These calculated values have been blurred a little, so none is exact

Task: estimate the approximate r²SCAN result for He hopping between interstitial positions in hcp cobalt metal [No. 194].
Answer: 3D migration energy barrier Em 0.23 eV

Q: What does approximate HSE give for Sn hopping between interstitial positions in bixbyite scandium sesquioxide [No. 206] (q=+4)?
A: The 3D migration energy barrier Em is 2.57 eV.

Q: What does approximate r²SCAN give for Be hopping between interstitial positions in rhombohedral yttrium oxide fluoride [No. 166] (q=+2)?
A: The Em in the (0 0 1) plane is 0.71 eV.

Task: estimate the approximate HSE result for B on the Si site next to C on the Si site in alpha-quartz silicon(IV) oxide [No. 154].
Answer: binding energy of the complex for neutral defects (positive means attraction) 0.94 eV